# A fitted model's guesses for materials that may not exist (not first-principles results)

[ML-r2SCAN+rVV10] amorphous phosphorus zinc oxide (P0.72Zn0.28O2.08) (remark: a learned potential made the glass): formation energy = -2.25 eV/atom
[ML-r²SCAN] amorphous magnesium silicon tantalum lanthanum oxide (Mg0.56Si0.38Ta0.03La0.03O1.44) (remark: a learned potential made the glass): predicted gap with tail states = 4.21 eV
[ML-r2SCAN+U] monoclinic RbCr(HPO3)2 in C2/c: bulk modulus = 50.0 GPa
[ML-r2SCAN+U and HSE06] monoclinic HfVSi2O7 in C2: electronic permittivity = 3.24
[ML-r²SCAN] orthorhombic zinc iron iridium nitride (Zn3Fe6Ir3N) in Cmcm, interchange of one Fe atom and one N atom, charge: 0: energy to exchange two nearby atoms = 3.20 eV
[ML-r2SCAN+rVV10 with HSE06 band edges] P42/mnm RuO2(100) on Fm-3m Mg2Sn(111) (remark: this method failed a lab check): electron barrier = 0.29 eV
[ML-r²SCAN] Pd3Fe in I4/mmm, neutral Pd vacancy, Pd-rich: defect formation energy = 1.41 eV
[ML-r²SCAN] tetragonal gadolinium manganese boride (GdMn2B2) in I4/mmm: energy of formation = -0.37 eV/atom
[ML-r2SCAN+rVV10 with HSE06 band edges] Sb2Te3(0001) grown on SrCuAs(11-20), coincidence cell 2: valence offset (film less substrate) = -0.51 eV
[ML-r2SCAN+rVV10] Cd(0001)/PdSi(111) (MnP type) stack (remark: this method failed a lab check): work of separation = 1.55 J/m²
[ML-r²SCAN] amorphous Te-Al-S (31 at.% Al and 9 at.% S, balance Te) (remark: a learned potential made the glass): static dielectric constant = 13.7
[ML-r²SCAN] Zr4Co3 in I4/mmm, (100) surface: surface energy = 2.06 J/m2